## orthorhombic Co2Si(001)/orthorhombic LaScO3(001) interface
ML-r2SCAN+rVV10 results
shortest distance across: 1.7 Å

## P-3m1 MgCl2(0001) on P63/m Si3N4(10-10)
ML-r2SCAN+rVV10 results
shortest distance across: 2.9 Å

## hexagonal PbI2(0001) [4H polytype]/monoclinic LuNbO4(22-1) interface, coincidence cell 2
ML-r2SCAN+rVV10 results
shortest distance across: 3.1 Å

## cubic NiSi2(110)/rhombohedral Al4C3(0001) interface
ML-r2SCAN+rVV10 results
shortest distance across: 2.5 Å

## Fm-3m NiSi2(110) on Fm-3m Rb2TeCl6(110)
ML-r2SCAN+rVV10 results
shortest distance across: 2.2 Å

## tetragonal Ga2AsP(100) [zincblende (110)]/rhombohedral ZrCl2(0001) interface
ML-r2SCAN+rVV10 results
shortest distance across: 3.5 Å

## cubic NaBr(100)/cubic Co(100) interface
ML-r2SCAN+rVV10 results
shortest distance across: 2.7 Å

## cubic NaI(100)/hexagonal VB2(10-11) interface
ML-r2SCAN+rVV10 results
shortest distance across: 2.8 Å